{"compound": "amorphous Si57Pb29Al14 oxide", "method": "ML-r2SCAN+rVV10", "remark": "a learned potential made the glass", "formation energy [eV/atom]": -2.66}
{"compound": "amorphous Ga₀.₅₃Sn₀.₂₈S₀.₁₉", "method": "ML-r2SCAN+rVV10", "remark": "a learned potential made the glass", "formation energy [eV/atom]": -0.07}
{"compound": "amorphous Al₀.₆₅Si₀.₃₂P₀.₀₃O₁.₆₉", "method": "ML-r2SCAN+rVV10", "remark": "a learned potential made the glass", "formation energy [eV/atom]": -3.08}
{"compound": "amorphous Sn₀.₈₂Zr₀.₁₈Ox", "method": "ML-r2SCAN+rVV10", "remark": "a learned potential made the glass", "formation energy [eV/atom]": -2.07}
{"compound": "amorphous Al₀.₄₁P₀.₃₇Y₀.₂₂O₁.₈₇", "method": "ML-r2SCAN+rVV10", "remark": "a learned potential made the glass", "formation energy [eV/atom]": -3.11}
{"compound": "amorphous Al₀.₅₉K₀.₂₃Sc₀.₀₉B₀.₀₉O₁.₂₇", "method": "ML-r2SCAN+rVV10", "remark": "a learned potential made the glass", "formation energy [eV/atom]": -3.04}
{"compound": "amorphous silicon zirconium oxynitride (Si₀.₈₈Zr₀.₁₂O₀.₉₅₉N₀.₆₉₄)", "method": "ML-r2SCAN+rVV10", "remark": "a learned potential made the glass", "formation energy [eV/atom]": -2.14}
{"compound": "amorphous Si63Co22Zr15 oxynitride with 42% N", "method": "ML-r2SCAN+rVV10", "remark": "a learned potential made the glass", "formation energy [eV/atom]": -2.04}